crystal, space group, system, theory, remark, result
amorphous Ba73Si27 oxynitride with 38% N, -, -, ML-r2SCAN+rVV10, a learned potential made the glass, ΔE_form -2.2 eV per atom
YSi–In2AsP(110) interface, -, -, ML-r2SCAN, -, interface energy per unit area -0.5 J/m^2
"a-HfO2–AgTi interface, interfacial oxygen 7 nm⁻²", -, -, ML-r2SCAN, a learned potential made the glass, rigid work of separation 3.8 J/m^2
antimony, R-3m, dilute limit of Co doping, ML-r2SCAN+rVV10, -, ΔH_sol (elemental solute reference) 1.6 eV